In place of calculations or measurements, all entries below give a machine-learned model's estimate of what the named method would yield. Some random noise has been added.

The short answer is that the estimated HSE06 neutral-pair binding energy for a vacancy on the Zn sublattice immediately neighbouring one S atom in place of a host O atom in InGaZnO4 (P2/m) is about 1.81 eV.
Evaluating the neutral binding energy (referenced to the two isolated neutral defects, positive if pairing is favoured) for the nearest-neighbour pair of C at an interstitial site and interstitial Na in quartz-type GeO2 with estimated HSE06 gives about 3.6 eV.
The binding energy (separated minus paired, all defects neutral) obtained with estimated HSE06 for Y occupying one In site adjacent to the Hf_In substitutional defect in bixbyite In2O3 is about 0.5 eV.
According to estimated HSE06, the pairwise binding energy for the V_O defect with substitutional Co on the Hf site as its nearest neighbour in polar orthorhombic HfO2 (remark: all defects neutral) equals about 4.33 eV.
